Read every value below as a machine-learned estimate of what the stated method would give, not as a calculation or measurement. Some random noise has been added.

The ML-predicted r²SCAN data give the interface segregation energy (referenced to the dopant inside the semiconductor, negative if the best interface site attracts it) for substitutional Sb on the Ge site at an interface site in the RhGe/Ge(001) stack (remark: an idealized interface) as -1.5 eV.
The entry for Er₅Si₃ on Si(111) with the P-on-Si substitution at the interface (remark: an idealized interface) records the ML-predicted r²SCAN interfacial dopant segregation energy as about -1.52 eV.
Our ML-predicted r²SCAN estimate of the segregation energy (negative when the best interface site is more stable than a site inside the semiconductor) for the SrGe/Si(110) heterointerface hosting a single Te atom replacing Si (remark: an idealized interface) is -2.90 eV.
Note that the ML-predicted r²SCAN segregation energy (best interface site versus semiconductor bulk, negative values favour pile-up) for Sb at a site normally held by Si at the interface of Si(001) with an overlayer of La₃In (remark: an idealized interface) is -1.15 eV.
Here the segregation energy per dopant atom for the Au interstitial at the Ca₅Ge₃/Si(001) interface (remark: an idealized interface) is given by ML-predicted r²SCAN as about -2.96 eV.
The value we adopt for the ML-predicted r²SCAN interfacial segregation energy (energy at the preferred interface site, taking the semiconductor interior as zero) of an extra Ti atom between lattice sites at the plane of contact between Zr₂Ag (relaxed from COD 1509570) and Si(001) (remark: an idealized interface) is about -1.5 eV.
The ML-predicted r²SCAN prediction for the interface segregation energy of the In_Si substitutional defect at the plane of contact between PtGe and Si(111) (remark: an idealized interface) is -1.5 eV.
The ML-predicted r²SCAN functional places the segregation energy per dopant atom for interstitial Pd at the interface between Yb and Si(110) (remark: an idealized interface) at -2.7 eV.
Here the bulk-to-interface transfer energy (dopant energy at the best interface site minus that in the semiconductor) for an interface between Zn (hcp) and SiGe(110) containing one vanadium atom in an interstitial position (remark: an idealized interface) is given by ML-predicted r²SCAN as about -1.88 eV.
The ML-predicted r²SCAN prediction for the interfacial segregation energy (energy at the preferred interface site, taking the semiconductor interior as zero) of the Be_Si substitutional defect at an interface site in the NbC (rock salt)/Si(001) stack (remark: an idealized interface) is about -1.79 eV.
For a system consisting of a single C atom replacing Si at the junction of Pd₅B₂ (relaxed from COD 1525620) and Si(111) (remark: an idealized interface), the ML-predicted r²SCAN interface segregation energy (referenced to the dopant inside the semiconductor, negative if the best interface site attracts it) is about -1.0 eV.
The ML-predicted r²SCAN number for the solute segregation energy (energy with the dopant at its preferred interface site less that with it in the semiconductor) of one Ta atom in an interstitial position at the boundary between SiGe(110) and a film of HfN (remark: an idealized interface) is -2.5 eV.
For the Gd/SiGe(001) interface with interstitial Cr (remark: an idealized interface), the ML-predicted r²SCAN best-site segregation energy is -3.9 eV.
As for one Co atom in an interstitial position placed at the YZn (relaxed from COD 1541248)-on-Si(110) interface (remark: an idealized interface), the bulk-to-interface transfer energy (dopant energy at the best interface site minus that in the semiconductor) with ML-predicted r²SCAN comes out at -2.4 eV.
For a system consisting of an interstitial vanadium atom sitting between the TiPt₃ film and the Si(111) surface (remark: an idealized interface), the ML-predicted r²SCAN segregation energy (dopant energy at the best interface site minus that inside the semiconductor) is -1.8 eV.
The ML-predicted r²SCAN functional places the segregation energy (energy change on moving the dopant from inside the semiconductor to its most stable interface site) for Bi at a site normally held by Ge at the interface between PtGe₂ and Ge(111) (remark: an idealized interface) at -1.85 eV.
